compound & method & interfacial energy per unit area (γ$_{int}$) [J/m²] \\
\hline
PdGa$_{5}$ contact to InAlP$_{2}$(001) & ML-r²SCAN & 0.37 \\
MoSi$_{2}$ contact to BP(001) & ML-r²SCAN & 2.01 \\